{"formula": "KTlIn2Se4", "sg": "I422", "xc": "ML-HSE06", "estimated band gap [eV]": 2.39}
{"formula": "Cr3CoTe6", "sg": "P4/mmm", "xc": "ML-r²SCAN+rVV10", "bulk modulus [GPa]": 55}
{"formula": "amorphous TaPbGeOx (Ta:Pb:Ge = 64:19:17)", "xc": "ML-r2SCAN", "remark": "a learned potential made the glass", "static dielectric constant": 17.2}
{"formula": "InGaP2(001)/Hf2Si interface", "xc": "ML-r2SCAN", "interface energy [J/m²]": 0.15}
{"formula": "NaAgC2", "sg": "P4/mmm", "xc": "ML-r2SCAN", "static dielectric constant": 7.2}
{"formula": "Ba5Zr2N6", "sg": "P-1", "xc": "ML-r2SCAN", "remark": "without LO-TO splitting", "highest zone-center phonon [cm⁻¹]": 707}
{"formula": "Ca3Ni8Ir2PtRh4", "sg": "R3m", "xc": "ML-r2SCAN", "formation energy [eV per atom]": -0.18}
{"formula": "amorphous Hf64Al25Cu11 oxide", "xc": "ML-r2SCAN", "remark": "a learned potential made the glass", "static dielectric constant": 16.6}
{"formula": "Cu2Ge", "sg": "P-31m", "xc": "ML-LDA", "bulk modulus [GPa]": 143}
{"formula": "Ta(110) on a MgSiN2(100) substrate", "xc": "ML-r²SCAN+rVV10 with HSE06 band edges", "electron barrier [eV]": 2.60}
{"formula": "Bi16FeSi7O32(001) slab", "sg": "P1", "xc": "ML-r2SCAN", "surface energy [J/m²]": 0.41}
{"formula": "amorphous Tm2O3 on top of GaN", "xc": "ML-r²SCAN with hybrid band edges", "remark": "a learned potential made the glass; this method failed a lab check; 4f levels left out", "electron barrier [eV]": 1.33}
{"formula": "Pd(B) alloy at 550 K", "xc": "ML-r2SCAN", "free energy of segregation to grain boundaries [eV]": -0.35}
{"formula": "Ni(P) alloy at 700 K", "xc": "ML-r2SCAN", "free energy of segregation to grain boundaries [eV]": -1.02}
{"formula": "Li2YNdTe4(31-1) slab", "sg": "P2/m", "xc": "ML-r2SCAN", "remark": "4f levels left out", "ionization energy [eV]": 5.06}
{"formula": "Ca3Ge2WO10", "sg": "P2/c", "case": "at 300 K", "xc": "ML-r²SCAN+U", "isotopically pure lattice thermal conductivity [W/(m K)]": 2.35}
{"formula": "Ru2Ir", "sg": "Cmcm", "xc": "ML-r²SCAN+rVV10", "plasma frequency [eV]": 7.80}
{"formula": "Sc17ZnCdGe12(201) slab", "sg": "P1", "xc": "ML-r2SCAN", "surface energy [J/m²]": 1.33}
{"formula": "amorphous Mg57Al30Si13 oxide", "xc": "an ML model of a learned potential", "density [g/cm³]": 2.84}
{"formula": "La(111) on a TaC(110) substrate", "xc": "ML-r²SCAN+rVV10", "remark": "this method failed a lab check", "work of separation [J/m²]": 3.96}
{"formula": "Tm2NiSi", "sg": "Amm2", "xc": "ML-r²SCAN, quasi-harmonic to first order", "mean linear thermal expansion at 300 K by r2SCAN [10⁻⁶/K]": 10.8}
{"formula": "amorphous In–Nb–Te–S (26 at.% In, 14 at.% Nb, 53 at.% Te and 7 at.% S)", "xc": "ML-r2SCAN", "remark": "a learned potential made the glass", "static dielectric constant": 23.2}
{"formula": "β-Al0.5In0.25Ga1.25O3/β-AlGaO3 heterojunction on a (−201) β-Al0.75Ga1.25O3 substrate", "xc": "an ML model of a dielectric-dependent hybrid + SOC", "remark": "this method failed a lab check", "hole barrier from the first layer into the second [eV]": 0.42}
{"formula": "Er on InAs(110)", "xc": "ML-r2SCAN", "interface energy [J/m²]": -3.46}
{"formula": "Rb2MgAlGe2", "sg": "P-4m2", "case": "(100) surface", "xc": "ML-r2SCAN", "work function [eV]": 2.39}
{"formula": "U2N2Te(112) slab", "sg": "I4/mmm", "xc": "an ML model of the study of adsorption in HSE06 (starting from r²SCAN's structures)", "adsorption energy of OH by HSE06 [eV]": -1.50}
{"formula": "Ba2TiO4", "sg": "I4/mmm", "case": "Ba_i", "xc": "ML-HSE06", "remark": "further charges may be stable", "transition level above valence band (+1/0) [eV]": 3.48}
{"formula": "K0.5Ag0.5TaO3/AgNbO3 on KNbO3(001)", "xc": "an ML model of a dielectric-dependent hybrid + SOC", "remark": "this method failed a lab check", "hole barrier from the first layer into the second [eV]": -0.61}
{"formula": "Pb2SiS4(100) slab", "sg": "Fddd", "xc": "ML-r²SCAN+rVV10", "surface energy [J/m²]": 0.29}
{"formula": "Ag(001) on an Al-terminated LiAlO2(101) substrate", "xc": "ML-r²SCAN+rVV10", "remark": "this method failed a lab check", "work of separation [J/m²]": 0.97}
{"formula": "crystalline Nb3YN4 gate on amorphous HfO2, interfacial oxygen 7 nm⁻²", "xc": "ML-r2SCAN", "remark": "a learned potential made the glass; this method failed a lab check", "effective work function [eV]": 4.68}
{"formula": "CuPd(110) on LaInO3(100) (orthorhombic perovskite structure)", "xc": "ML-r²SCAN+rVV10", "remark": "this method failed a lab check", "work of separation [J/m²]": 1.56}